These notes report only estimates from a machine-learned model of what the named methods would give, not calculations or measurements. Some random noise has been added.

According to estimated r2SCAN, the interface segregation energy for interstitial Li sitting between the Cr3Si (A15) film and the Si(001) surface (remark: an idealized interface) equals -0.5 eV.
If estimated r2SCAN is used for one Au atom in an interstitial position located at the Si(110)/TiB (relaxed from COD 9008946) boundary (remark: an idealized interface), the resulting segregation energy (negative when the best interface site is more stable than a site inside the semiconductor) is about -2.5 eV.
As for Al at an interstitial site in the interfacial region of TiB2/Ge(001) (remark: an idealized interface), the interface segregation energy with estimated r2SCAN comes out at -2.4 eV.
As for Al at a site normally held by Si at the buried interface of IrGe-covered Si(111) (remark: an idealized interface), the best-site segregation energy with estimated r2SCAN comes out at -1.34 eV.
The estimated r2SCAN result for the solute segregation energy (energy with the dopant at its preferred interface site less that with it in the semiconductor) of interstitial vanadium at the interface that Si(110) forms with Er3Si5 (AlB2 type with ordered vacancies) (remark: an idealized interface) is -2.17 eV.
Estimated r2SCAN puts the dopant segregation energy for interstitial Ag sitting between the Sn film and the Si(111) surface (remark: an idealized interface) at about -2.4 eV.
[estimated r2SCAN] The best-site segregation energy for the Be-on-Ge substitution at the boundary between Ge(001) and a film of Er3Si5 (remark: an idealized interface) is about -1.7 eV.
In this work, the dopant segregation energy for one Sn atom in place of a host Si atom where Pd3Pb meets SiGe(001) (remark: an idealized interface) at the estimated r2SCAN level is -0.1 eV.
Within estimated r2SCAN, the segregation energy (dopant energy at the best interface site minus that inside the semiconductor) for one Co atom in an interstitial position at the interface of Si(110) with an overlayer of Mo2C (ζ-Fe2N type) (remark: an idealized interface) comes to -2.21 eV.
In estimated r2SCAN, the interface segregation energy associated with the Sc_i defect at the interface of Ge(110) with an overlayer of LaSi (remark: an idealized interface) is -2.2 eV.
We consider Bi on a host lattice site in the interfacial region of Ir2Si (Co2Si type)/Si(111) (remark: an idealized interface), for which the estimated r2SCAN segregation energy (negative when the best interface site is more stable than a site inside the semiconductor) is about -1.2 eV.
Q: What is the estimated r2SCAN segregation energy (minimum dopant energy over interface sites minus its energy within the semiconductor) for the Li_i defect at the interface of ScRu on Si(111) (remark: an idealized interface)? A: about -0.51 eV.
Estimated interface segregation energy for Sn substituting for Si at the boundary between Si(001) and a film of amorphous Sc0.9Hf0.1O1.55 (remark: an idealized interface; a learned potential made the glass) (estimated r2SCAN): 0.0 eV.
Note that the estimated r2SCAN dopant segregation energy (positive if the dopant prefers the semiconductor interior to every interface site) for a substitutional In atom at the plane of contact between Sr and Ge(001) (remark: an idealized interface) is -1.4 eV.
Based on estimated r2SCAN, the interface segregation energy (referenced to the dopant inside the semiconductor, negative if the best interface site attracts it) for the Si_Ge substitutional defect at the plane of contact between ZrSi and Ge(110) (remark: an idealized interface) is estimated at 0.1 eV.
The estimated r2SCAN functional places the interfacial segregation energy (energy at the preferred interface site, taking the semiconductor interior as zero) for an interstitial Ta atom at the boundary between Si(001) and a film of amorphous Zr0.9Y0.1O1.95 (remark: an idealized interface; a learned potential made the glass) at -0.2 eV.
Estimated r2SCAN predicts the segregation energy (final minus initial energy as the dopant leaves the semiconductor interior for the best interface site) for a single Sn atom replacing Ge at the interface of Ge(001) with an overlayer of SrSi (remark: an idealized interface) to be about -0.3 eV.
